Machine-learning estimates, not calculations

compound  space group  system  method  result
polar orthorhombic HfO2  -  Hf interstitial and an empty O lattice site on neighbouring sites  surrogate HSE06  Fermi-level-dependent binding energy at the conduction band's bottom 1.31 eV
4H-SiC  P63mc  S_Si-Ti_Si complex  surrogate HSE06  equilibrium binding energy at the valence band's top 0.17 eV
alpha-Al2O3  -  nearest-neighbor pair of interstitial Cu and Fe substituting for Al  ML-HSE06  binding energy (positive if they attract) (between neutral defects) 4.57 eV
beta-Si3N4  P63/m  S_N-Zr_Si pair  ML-estimated HSE06  binding energy (positive if they attract) (S_N(-1) + Zr_Si(-1) → S_N–Zr_Si(-2)) 0.69 eV
m-ZrO2  -  Ca on Zr's site next to In on Zr's site  ML-HSE06  binding energy for E_F pinned at the host's own trapped hole's level 0.58 eV
silicon  -  complex of Pd occupying one Si site and an interstitial Cu atom at nearest-neighbour separation  ML-predicted HSE06  binding energy, neutral complex from neutral partners 1.05 eV
wurtzite AlN  P63mc  interstitial Cl next to interstitial O  ML-HSE06  binding energy (positive if they attract) (Cl_i(+1) + O_i(-2) → Cl_i–O_i(-1)) 2.28 eV
rutile GeO2  -  P-on-Ge substitution paired with Nb occupying one Ge site at nearest-neighbour distance  ML-estimated HSE06  binding energy (attraction positive) for Nb_Ge(+1) + P_Ge(-1) → Nb_Ge–P_Ge(0) 1.22 eV